# A fitted model's guesses for possibly hypothetical materials (not first-principles results)

With ML-r2SCAN+rVV10 and r2SCAN, we obtain for BaAgBiS3 (#11) a h⁺ polaron eff. mass of 4 m0.
With ML-r²SCAN, we obtain for SrPdCaSc2 (P4/nmm) a Young's modulus of elasticity of 38 GPa.
Calculations on BiMnSe2Br (#62) (at a temperature of 300 K) with ML-r2SCAN+rVV10 yield a constant-volume volumetric heat capacity ρc_v of 1.6 MJ/(m³ K).
Calculations on AcIn2O(CO3)2 (#5) with ML-r²SCAN yield a cohesive energy (E_coh) of 5.6 eV/atom.